Estimates for ideal, clean interfaces

1. Sr(0001) [P6_3/mmc]/Bi2O2Te(101) [I4/mmm] interface: ML-predicted r2SCAN+rVV10 (remark: this method failed a lab check: work of separation) interface separation energy 1.82 J m-2
2. P63/mmc Ti3AlC2(0001) on Pmc21 AlGaN2(010) [wurtzite (10-10)]: ML-predicted r2SCAN+rVV10 (remark: this method failed a lab check: work of separation) interface separation energy 4.06 J m-2
3. BiNbO4(110) [Pnna]/ZnO(10-10) [P6_3mc] interface: ML-predicted r2SCAN+rVV10 interface separation energy 0.92 J m-2
4. C2/m NbAs2(10-1) on P-31m CaSb2O6(11-20): ML-predicted r2SCAN+rVV10 (remark: this method failed a lab check: work of separation) interface separation energy 1.19 J m-2
5. Y(0001) on a NbC(110) (rock salt structure) substrate: ML-predicted r2SCAN+rVV10 (remark: this method has passed no lab check, and failed one on pairs that react) work of interfacial separation per unit area 4.31 J m-2
6. Fm-3m ZrB12(100) on I4/mmm In(110): ML-predicted r2SCAN+rVV10 interface separation energy 2.02 J m-2
7. Cd(0001) [P6_3/mmc]/V3Sn(100) [Pm-3n] interface: ML-predicted r2SCAN+rVV10 interface separation energy 2.08 J m-2
8. P63/mcm Sc5Si3(10-10) on Fm-3m NaCl(100): ML-predicted r2SCAN+rVV10 (remark: this method failed a lab check: work of separation) interface separation energy 0.57 J m-2
9. MgAu(100) [Pm-3m]/Nb5Se4(110) [I4/m] interface: ML-predicted r2SCAN+rVV10 interface separation energy 1.38 J m-2
10. AcH2(110) [Fm-3m]/VNi3(001) [I4/mmm] interface: ML-predicted r2SCAN+rVV10 interface separation energy 1.9 J m-2
11. Fe(100) [Im-3m]/CoGa(111) [Pm-3m] interface: ML-predicted r2SCAN+rVV10 interface separation energy 3.88 J m-2
12. Lu(10-10) [P6_3/mmc]/Hf2Si(001) [I4/mcm] interface: ML-predicted r2SCAN+rVV10 interface separation energy 3.34 J m-2
13. Fm-3m AcH2(111) on P63/mmc SrCuAs(0001): ML-predicted r2SCAN+rVV10 (remark: this method failed a lab check: work of separation) interface separation energy 0.53 J m-2
14. Sr2B2O5(001) [P2_1/c]/GaP(110) [F-43m] interface: ML-predicted r2SCAN+rVV10 interface separation energy 1.14 J m-2
15. Fe(110) on a TeO2(101) (paratellurite structure) substrate: ML-predicted r2SCAN+rVV10 (remark: this method failed a lab check: a work of adhesion's change between two substrates) work of interfacial separation per unit area 1.8 J m-2
16. PtGe2(010) [Pnnm]/Sr3P4(110) [Fdd2] interface: ML-predicted r2SCAN+rVV10 (remark: this method failed a lab check: work of separation) interface separation energy 1.23 J m-2
17. SrF2(110) [Fm-3m]/Sr2In2O5(100) [Ima2] interface: ML-predicted r2SCAN+rVV10 interface separation energy 0.95 J m-2
18. Y2BiO2(101) [I4/mmm]/Au(100) [Fm-3m] interface: ML-predicted r2SCAN+rVV10 interface separation energy 1.4 J m-2
19. InP(110) [F-43m]/BaTiO3(110) [P4mm] interface: ML-predicted r2SCAN+rVV10 interface separation energy 1.15 J m-2
20. Ir(001) on an Y-terminated YB2(0001) (aluminium diboride structure) substrate: ML-predicted r2SCAN+rVV10 (remark: this method has passed no lab check, and failed one on pairs that react) work of interfacial separation per unit area 5.28 J m-2
21. LiO(0001) [P6_3/mmc]/GaSe(0001) [P6_3/mmc] interface: ML-predicted r2SCAN+rVV10 interface separation energy 0.32 J m-2
22. BaAg5(10-10) [P6/mmm]/V2C(111) [Pbcn] interface: ML-predicted r2SCAN+rVV10 interface separation energy 2.36 J m-2
23. I41/amd MoB(001) on Im-3m Li(100): ML-predicted r2SCAN+rVV10 interface separation energy 2.11 J m-2
24. Mg(0001) [P6_3/mmc]/GaP(100) [F-43m] interface: ML-predicted r2SCAN+rVV10 (remark: this method failed a lab check: work of separation) interface separation energy 1.61 J m-2